compound	space group	theory	limiting efficiency of a 0.5-micrometre-thick solar cell based on the direct absorption spectrum [%]
B6Ga4O15	R3	ML-r2SCAN shifted to the HSE06 gap	0.0
ISeY	Pmmn	ML-r2SCAN+rVV10 shifted to the HSE06 gap	1.2
BDyO3	P-3m1	ML-r2SCAN shifted to the HSE06 gap	0.1
GdNb3O9 (gadolinium niobium oxide)	P-1	ML-r2SCAN shifted to the HSE06 gap	0.0
AsLi2O6Sb	R3	ML-r2SCAN+rVV10 shifted to the HSE06 gap	0.0
Cs2Na3FeO4	Ibam	ML-r2SCAN+U shifted to the HSE06 gap	0.0
Ca4O7Sb	P21	ML-r2SCAN shifted to the HSE06 gap	14.9
C10H14CrN2LiO8	C2	ML-r2SCAN+rVV10 shifted to the HSE06 gap	0.0
K3AgPt4F20 (potassium silver platinum fluoride)	R3	ML-r2SCAN shifted to the HSE06 gap	0.2
CuS7Sb3Sn	P63	ML-r2SCAN shifted to the HSE06 gap	23.9
H6O4Si8	P21/c	ML-r2SCAN+rVV10 shifted to the HSE06 gap	3.2
Cs2(N3)Cl	P4/mbm	ML-r2SCAN+rVV10 shifted to the HSE06 gap	0.0
Ra5Nb4O15 (radium niobium oxide)	P-3m1	ML-r2SCAN shifted to the HSE06 gap	0.0
C3H4N4Na2O7	C2/c	ML-r2SCAN+rVV10 shifted to the HSE06 gap	1.9
AlInP2S8	P222	ML-r2SCAN+rVV10 shifted to the HSE06 gap	0.5
ZnGaSnAs3 (zinc gallium tin arsenide)	Cm	ML-r2SCAN+rVV10 shifted to the HSE06 gap	22.9
Zr14P4H15C3N9O6	P3m1	ML-r2SCAN+rVV10 shifted to the HSE06 gap	13.4
ClF8Y	P-1	ML-r2SCAN+rVV10 shifted to the HSE06 gap	0.0
F5Mg3O	P1	ML-r2SCAN+U shifted to the HSE06 gap	0.0
Cs2AgTaTe4 (cesium silver tantalum telluride)	C2/c	ML-r2SCAN+rVV10 shifted to the HSE06 gap	15.8
CuFeO8S2	C2	ML-r2SCAN+U shifted to the HSE06 gap	14.6
Gd2O16Si5Sr3	Pmc21	ML-r2SCAN+U shifted to the HSE06 gap	0.0
As6F32OPb8	P1	ML-r2SCAN shifted to the HSE06 gap	0.0
Cu2O3 (copper oxide)	Pnma	ML-r2SCAN shifted to the HSE06 gap	23.1